Machine-learning estimates, not calculations

## θ-Al2O3, Sn_Al-Zr_Al complex
ML-predicted HSE06 results
remark: shallow levels aren't counted
+2/0 thermodynamic level (from VBM): 4.3 eV

## w-AlN, V_Al-N_i pair
estimated HSE06 results
remark: shallow levels aren't counted
transition level above valence band (+3/+2): 0.18 eV

## monoclinic hafnium dioxide (P2$_{1}$/c, no. 14), interstitial vanadium atom complexed with an interstitial lithium atom
estimated HSE results
remark: shallow levels aren't counted
(-/0) CTL above the VBM: 5.29 eV

## zinc-blende GaAs, nearest-neighbor pair of a Ti_Ga substitution and substitutional indium on the gallium sublattice
ML-predicted HSE06 results
remark: shallow levels aren't counted
+1/0 thermodynamic level (from VBM): 0.68 eV

## bulk hexagonal BN, Fe on the B sublattice and Cu at an interstitial site side by side
surrogate HSE06 results
remark: shallow levels aren't counted
transition level for +2/+1 relative to the VBM: 0.46 eV

## wurtzite GaN, Cl atom at an interstitial site beside a C interstitial
ML-HSE06 results
remark: shallow levels aren't counted
+1/0 charge-state transition energy above the VBM: 2.38 eV

## β-Ga2O3 (C2/m), I on O's site next to Re on Ga's site
ML-predicted HSE06 results
remark: shallow levels aren't counted
ε(+3/+2) − E_V: 1.99 eV

## bixbyite In2O3, single Ti atom replacing In and Li substituting for In on neighbouring sites
ML-predicted HSE06 results
remark: shallow levels aren't counted
position of the +1/0 level above the VBM: 0.66 eV

## 4H-SiC (P63mc), Cl on the C sublattice next to the Cl_C substitutional defect
ML-estimated HSE06 results
remark: shallow levels aren't counted
+2/+1 thermodynamic level (from VBM): 2.24 eV

## C (Fd-3m), P-on-C substitution adjacent to Hf occupying one C site
surrogate HSE06 results
remark: shallow levels aren't counted
+2/+1 ionization level above the VBM: 0.34 eV

## hexagonal La2O3 (P-3m1), first-neighbour pair formed by one Be atom in place of a host La atom and substitutional P on the La site
ML-HSE06 results
remark: shallow levels aren't counted
thermodynamic charge transition level (+3/+1) from the valence band: 1.01 eV

## α-quartz SiO2, Se occupying one O site as a nearest neighbour of a single Ge atom replacing Si
surrogate HSE06 results
remark: shallow levels aren't counted
0/-1 charge-state transition energy above the VBM: 6.79 eV

## InGaZnO4 (P2/m), Ca substituting for Ga next to Ag substituting for Ga, an ordered alloy
ML-estimated HSE06 results
remark: shallow levels aren't counted
transition level above valence band (-1/-2): 1.33 eV

## HfZrO4 (Pc), 1NN complex of Ca on the Zr sublattice with Sr substituting for Hf, an ordered alloy
surrogate HSE06 results
remark: shallow levels aren't counted
transition level for 0/-2 relative to the VBM: 1.31 eV

## monoclinic ZrO2, S on the O site paired with a missing O atom
ML-predicted HSE06 results
remark: shallow levels aren't counted
transition level for 0/-1 relative to the VBM: 4.99 eV

## sphalerite ZnTe, Fe_Zn-Ni_Zn pair
ML-estimated HSE06 results
remark: shallow levels aren't counted
thermodynamic 0/-1 level above the valence band: 1.11 eV

## germanium, one O atom in place of a host Ge atom as a nearest neighbour of a single C interstitial
ML-HSE06 results
remark: shallow levels aren't counted
ε(+1/0) referenced to the valence band edge: 0.12 eV

## quartz-type GeO2, S_O substitution paired with sulfur at an oxygen site
estimated HSE06 results
remark: shallow levels aren't counted
transition level above valence band (+1/0): 2.26 eV

## rutile SnO2, In on Sn's site next to Si on Sn's site
ML-predicted HSE06 results
remark: shallow levels aren't counted
ε(+1/0) − E_V: 0.4 eV

## cubic InP (F-43m), Ti_In substitution beside arsenic on the indium site
ML-estimated HSE06 results
remark: shallow levels aren't counted
thermodynamic charge transition level (+1/0) from the valence band: 1.06 eV

## wurtzite BeO, one F atom in place of a host O atom and a single Re atom replacing Be on neighbouring sites
estimated HSE06 results
remark: shallow levels aren't counted
(0/-1) level measured from the valence band maximum: 7.22 eV

## tetragonal SrTiO3 (I4/mcm), complex of the Fe-on-Ti substitution and Sn at a site normally held by Sr at nearest-neighbour separation
ML-estimated HSE06 results
remark: shallow levels aren't counted
ε(+2/+1) referenced to the valence band edge: 0.83 eV

## bixbyite Y2O3, nearest-neighbour configuration of a single H interstitial and La occupying one Y site
ML-predicted HSE06 results
remark: shallow levels aren't counted
transition level above valence band (+1/-1): 3.46 eV

## sinoite (Si2N2O), extra Cl atom between lattice sites next to Cd substituting for Si
ML-predicted HSE06 results
remark: shallow levels aren't counted
(0/-1) level measured from the valence band maximum: 1.39 eV